crystal & method & remark & CBO (barrier for electrons) [eV] \\
\hline
indium phosphide/a-N$_2$O$_3$ interface & ML-r2SCAN with hybrid band edges & a learned potential made the glass; this method failed a lab check & 3.05 \\
4H-SiC/a-Nb$_{0.7}$Y$_{0.3}$O$_{2.2}$ interface & ML-r2SCAN with hybrid band edges & a learned potential made the glass; this method failed a lab check & -0.26 \\